Crystal  Symmetry  System  Functional  Remark  Result
strontium magnesium tin oxide SrMgSn2O6  R3  -  ML-DFT-HSE06  -  static permittivity 11.1
Re/GaP (001)  -  -  ML-DFT-r2SCAN  -  interface energy 1.34 J/m²
amorphous In0.69Te0.31O1.655  -  -  ML-r2SCAN+rVV10  a learned potential made the glass  Young's modulus 80 GPa
titanium manganese carbide Ti4MnC5  I4/m  -  ML-DFT-r2SCAN  -  shear modulus 197 GPa
lutetium silver selenide LuAgSe2  P21/c  -  ML-DFT-r2SCAN  -  electronic permittivity 8.3
HgTe/In0.1875Ga0.8125As0.75P0.25, pseudomorphic on GaAs(001)  -  -  ML-HSE06 with spin–orbit coupling  this method failed a lab check  hole barrier from the first layer into the second 1.02 eV
Na2TlLaF8  Pmmm  -  ML-DFT-r2SCAN  -  hole mass 4.6 m_e
wurtzite-derived Zn3MoN4  -  Zn vacancy diffusion, ion charge: 2, path: the easiest  ML-r2SCAN on a learned potential's paths  -  migration barrier 1.21 eV
indium metal  Pm-3n  dilute Zn solute  ML-DFT-r2SCAN  -  heat of solution from its element 0.35 eV
Fr3Rb4Te5As3S11  Cc  -  ML-r2SCAN+rVV10  -  energy of formation -0.75 eV per atom
Cu13Te2  P-1  (010) surface  an ML model of the study of adsorption in HSE06 (starting from r2SCAN's structures)  -  adsorption energy of H by HSE06 -0.09 eV
SnS monolayer supported on RhTe2  -  -  ML-r2SCAN+rVV10 with HSE06 band edges  this method failed a lab check  electron barrier 1.53 eV